Predictions of a model fitted to DFT for real and hypothetical materials.

| crystal | space group | functional | result |
|---|---|---|---|
| TiMnPtAl | F-43m, #216 | ML-r²SCAN | ion-clamped dielectric constant 27.1 |
| Rb3ScF6 | Fm-3m | ML-HSE | ion-clamped dielectric constant 1.94 |
| SrLaCuSe2S | Cmcm, #63 | ML-r²SCAN and r²SCAN+rVV10 | ion-clamped dielectric constant 6.50 |
| KMgNiAtO6 | P312 | ML-r²SCAN and HSE06 | ion-clamped dielectric constant 3.35 |
| RbNa2TbV2O8 | P-3m1, #164 | ML-r²SCAN | ion-clamped dielectric constant 3.12 |
| Al7TlP8 | Cm, #8 | ML-r²SCAN | ion-clamped dielectric constant 8.2 |
| La3VO7 | P6_3, #173 | ML-r²SCANh | ion-clamped dielectric constant 4.03 |
| Na3FeN2 | Ibam, #72 | ML-HSE | ion-clamped dielectric constant 4.78 |
| Ag4CuI5 | I-4 | ML-r²SCAN | r2SCAN high-frequency relative permittivity 4.99 |
| C6H4F2N2NiS | P-1, #2 | ML-HSE | ion-clamped dielectric constant 3.12 |
| BiPo2O5F | P3m1, #156 | ML-HSE | ion-clamped dielectric constant 5.19 |
| Ag2MnSnS4 | I-42m | ML-HSEsol | ion-clamped dielectric constant 5.91 |
| YTlSi2NCl9 | Pm, #6 | ML-r²SCAN | r2SCAN high-frequency relative permittivity 2.90 |
| PbTi3O7 | I-4m2, #119 | ML-r²SCANh | ion-clamped dielectric constant 5.81 |
| Na2Sb4O7 | C2/c, #15 | ML-r²SCAN | r2SCAN high-frequency relative permittivity 3.86 |
| K4CuTeO6 | P-1, #2 | ML-r²SCANh | ion-clamped dielectric constant 3.03 |
| Li2Ga2GeO6 | Fdd2 | ML-HSE | ion-clamped dielectric constant 2.85 |
| Sn6CrO8 | Fm-3m, #225 | ML-r²SCAN+U | ion-clamped dielectric constant 5.87 |
| BaAu3GaS4 | C2, #5 | ML-r²SCAN | ion-clamped dielectric constant 6.54 |
| K3PuNpAuS5 | P-1, #2 | ML-r²SCAN | r2SCAN high-frequency relative permittivity 5.78 |
| LiAgIn2Se4 | I-4, #82 | ML-r²SCAN | r2SCAN high-frequency relative permittivity 6.48 |
| CaCu2O3 | Pmmn, #59 | ML-HSE | ion-clamped dielectric constant 4.46 |
| Cd21Si7Se16S7 | P-1, #2 | ML-r²SCAN | r2SCAN high-frequency relative permittivity 7.65 |
| Ca2GaF7 | Pnma, #62 | ML-HSE | ion-clamped dielectric constant 2.06 |